Estimated by a model fitted to DFT

[estimated DFT-HSE06] C [Fd-3m], interstitial C next to interstitial Cl (remark: shallow levels aren't counted): charge-state transition level (0/−) referenced to the VBM = 3.82 eV
[ML-estimated DFT-HSE06] ordered Hf0.5Zr0.5O2 [Pc], Sb-Ta pair (Sb_{Hf}–Ta_{Hf}), alloy with ordered site occupancy (remark: shallow levels aren't counted): charge-state transition level (0/−) referenced to the VBM = 4.76 eV
[estimated DFT-HSE06] alpha-Al2O3 [R-3c], Li-Mg pair (Li_{Al}–Mg_{Al}) (remark: shallow levels aren't counted): charge-state transition level (−/2−) referenced to the VBM = 1.71 eV
[surrogate DFT-HSE06] α-quartz SiO2, As-N pair (As_{Si}–N_{i}) (remark: shallow levels aren't counted): charge-state transition level (2+/+) referenced to the VBM = 0.72 eV